Task: estimate the ML-r2SCAN result for La2Zr2O5S2 (I4/mmm).
Answer: bulk modulus 125 GPa

Task: estimate the ML-r2SCAN result for amorphous As68Ta32 oxide (remark: a learned potential made the glass).
Answer: formation energy -2.22 eV/atom

Task: estimate the ML-r2SCAN+rVV10 result for the (012) surface of Zn4Te3S (Pmc21).
Answer: surface energy 0.43 J/m2

Q: What does ML-r2SCAN with HSE06 band edges give for Mg on Ga's site in ZnGa2Se4 (I-4) (remark: further charges may be stable)?
A: The transition level above valence band (0/-1) is 0.35 eV.

Q: What does ML-r2SCAN+U give for Li2Mn3Pb2S2O6 (Cc)?
A: The bulk modulus is 53 GPa.

Q: What does ML-r2SCAN give for Co2MoGa (P4/mmm, no. 123)?
A: The formation energy is -0.07 eV/atom.

Q: What does ML-r2SCAN give for Er3Zn2 (I4/mcm, no. 140) (remark: 4f levels left out)?
A: The predicted band gap is 0.00 eV.

Task: estimate the ML-r2SCAN result for the (10-10) surface of Zr6WTe2 (P-62m).
Answer: surface energy 1.12 J/m2

Q: What does ML-r2SCAN give for Sc4ZnAg26Pd6 (Imma)?
A: The plasma frequency is 3.99 eV.

Q: What does ML-r2SCAN+rVV10 give for MnGaSeS (P3m1, no. 156)?
A: The shear modulus is 15.3 GPa.

Task: estimate the ML-r2SCAN+rVV10 result for Zr0.71Al0.29O1.86 glass (remark: a learned potential made the glass).
Answer: Young's modulus 144 GPa

Q: What does ML-r2SCAN give for the (01-12) face of IrCu4In (R-3, no. 148)?
A: The work function is 4.50 eV.

Q: What does ML-r2SCAN give for the (01-12) face of Sc2PdGe3 (R-3m, no. 166)?
A: The surface energy is 1.04 J/m2.

Task: estimate the ML-r2SCAN+rVV10 result for InF3(0001) on a CaSO4(001) substrate, coincidence cell 2 (remark: this method failed a lab check).
Answer: work of separation 0.75 J/m²

Task: estimate the ML-r2SCAN result for non-crystalline Fe0.61B0.25Al0.14 (remark: a learned potential made the glass).
Answer: density 6.43 g/cm³

Task: estimate the ML-r2SCAN result for non-crystalline Co0.55P0.23Si0.16Zr0.06 (remark: a learned potential made the glass).
Answer: formation energy -0.38 eV/atom